Calculated results with some random noise added

monoclinic hafnium dioxide, V<sub>O</sub>-Sn<sub>Hf</sub> associate by approximate HSE06 => E<sub>b</sub> for Sn<sub>Hf</sub>[0] + V<sub>O</sub>[0] -> (Sn<sub>Hf</sub>-V<sub>O</sub>)[0] (positive = bound) 1.76 eV